Estimates for ideal, clean interfaces

Crystal	Theory	Remark	Work of separation W_sep [J m-2]
film of MoN(10-10) (P63mc) on KCuO2(010) (Cmcm)	ML-r²SCAN+rVV10	this method failed a lab check: work of separation	0.38
film of NaH(100) (Fm-3m) on In2Ge2O7(111) (C2/m)	ML-r²SCAN+rVV10	-	1.17
F-43m SiGe(110) on R-3c Ga2O3(01-12)	ML-r²SCAN+rVV10	-	1.72
film of SiC2N4(100) (Pn-3m) on MoS2(0001) (R3m)	ML-r²SCAN+rVV10	-	0.25
film of Na(111) (Im-3m) on CaO2H2(0001) (P-3m1)	ML-r²SCAN+rVV10	this method failed a lab check: work of separation	0.45
Pmn21 Cu3AsS4(110) on 4H SiC(10-10)	ML-r²SCAN+rVV10	-	2.23
film of Hf(10-11) (P63/mmc) on Bi2GeTe4(0001) (R-3m)	ML-r²SCAN+rVV10	this method failed a lab check: work of separation	2.08
I4/mmm Y2BiO2(103) on Pnnm CuSe2(010)	ML-r²SCAN+rVV10	-	0.82
film of GeSe(100) (Pnma) on GeO2(100) (P42/mnm)	ML-r²SCAN+rVV10	-	0.36
film of C(0001) (P63/mmc) on ScSi(001) (Cmcm)	ML-r²SCAN+rVV10	-	0.42
film of HfGe2(010) (Cmcm) on Ti5Si3(10-10) (P63/mcm)	ML-r²SCAN+rVV10	-	3.77
film of Fe(110) (Im-3m) on FeSe2(001) (Pnnm)	ML-r²SCAN+rVV10	this method failed a lab check: work of separation	2.83
I4/mcm Mo5Si3(100) on Pm-3m YZn(100)	ML-r²SCAN+rVV10	-	3.52
film of PtCoO2(01-12) (R-3m) on LaSeF(10-10) (P63/mmc)	ML-r²SCAN+rVV10	this method failed a lab check: work of separation	0.65
Pm-3m SrHg(100) on Fm-3m Ir(110)	ML-r²SCAN+rVV10	-	3.31
P21/c ZrO2(110) on I4/mmm Sr4P2O(101)	ML-r²SCAN+rVV10	-	1.42
film of PtSi(101) (Pnma) on HfTe5(010) (Cmcm)	ML-r²SCAN+rVV10	-	0.82
film of MoO2(100) (P42/mnm) on Li2CN2(101) (I4/mmm)	ML-r²SCAN+rVV10	this method failed a lab check: work of separation	0.6
film of ZrN(100) (Fm-3m) on CsAu(110) (Pm-3m)	ML-r²SCAN+rVV10	this method failed a lab check: work of separation	0.8
film of Ir3Si(110) (I4/mcm) on Dy2O2Te(102) (I4/mmm)	ML-r²SCAN+rVV10	this method failed a lab check: work of separation	2
Fd-3m LiZn(110) on Pnma Mg2SiO4(010)	ML-r²SCAN+rVV10	this method failed a lab check: work of separation	1.47
film of KI(100) (Fm-3m) on CdS(10-10) (P63mc)	ML-r²SCAN+rVV10	-	0.3
film of Ni2In3(10-10) (P-3m1) on ZnSiO3(100) (C2/c)	ML-r²SCAN+rVV10	this method failed a lab check: work of separation	1.69
film of ThN(100) (Fm-3m) on Co2AlSi2(01-11) (P-3m1)	ML-r²SCAN+rVV10	-	2.3
film of Cu3Ge(100) (Pmmn) on Rb2O(110) (Fm-3m)	ML-r²SCAN+rVV10	this method failed a lab check: work of separation	1
film of HoS(100) (Fm-3m) on LaPb3(110) (Pm-3m)	ML-r²SCAN+rVV10	-	1.02
P-3m1 Pd3P2S8(0001) on P-3m1 SrZn2P2(0001)	ML-r²SCAN+rVV10	-	0.16
P-6m2 MoP(0001) on C2/m CuAl(11-2)	ML-r²SCAN+rVV10	-	4.07
P63/mmc Ta2GaC(0001) on Pm-3m Ba3SnO(110)	ML-r²SCAN+rVV10	-	1.48
film of HfO2(110) (Pca21) on BaMgF4(010) (Cmc21)	ML-r²SCAN+rVV10	-	1.14
Pnma LaAsTe(101) on F-43m CuI(100)	ML-r²SCAN+rVV10	-	0.56
film of HfMo2(110) (Fd-3m) on Y2MoO6(010) (C2/c)	ML-r²SCAN+rVV10	this method failed a lab check: work of separation	3.09